Rough figures, taken from calculations and perturbed at random.

Next is a S–Ni defect pair (S_Si–Niᵢ) in diamond cubic elemental silicon (Fd-3m) (remark: S_Si–Ni_i(-1) has rearranged away from the named sites), where approximate r2SCAN meta-GGA puts the acceptor level (-/0) above Ev at 0.7 eV.
The entry for a N atom occupying an O lattice site (NO) in hafnium zirconate (Pc, atomically ordered alloy) (remark: the host may rearrange around N_O(+5); N_O(+5) may not be converged) records the approximate r2SCAN meta-GGA transition level (3+/5+) above Ev as about 0.4 eV.
In approximate HSE06 hybrid DFT, the donor level (0/+) above Ev associated with a Hf–Li defect pair (HfIn–LiZn) in indium gallium zinc oxide (P2/m, atomically ordered alloy) is -0.3 eV.
The approximate PBE0 data give the transition level (5-/4-) above Ev for a C atom occupying a La lattice site (CLa) in hexagonal lanthanum sesquioxide (P-3m1) (remark: C_La(-5) may not be converged; C_La can rearrange into a lower defect; the host may rearrange around C_La(-5); the host may rearrange around C_La(-4)) as about 4.52 eV.
The approximate r2SCAN meta-GGA result for the transition level (3+/4+) above Ev of an Al–N defect pair (AlGa–NO) in monoclinic gallium sesquioxide (remark: Al_Ga–N_O(+4) has rearranged away from the named sites; Al_Ga–N_O(+3) has rearranged away from the named sites; the host may rearrange around Al_Ga–N_O(+4)) is 0.08 eV.
